Estimated by a model fitted to DFT

Q: What does surrogate r²SCAN+rVV10 give for Ir (111) [Fm3̄m]/SrAg₅ (112̄1) [P6/mmm]?
A: The work of separation is 2.87 J/m².

Task: estimate the surrogate r²SCAN+rVV10 result for Cd(0001) on B-ended MgB2(10−14) (aluminium diboride structure) (remark: this method has passed no lab check, and failed one on pairs that react).
Answer: work of separation 1.17 J/m²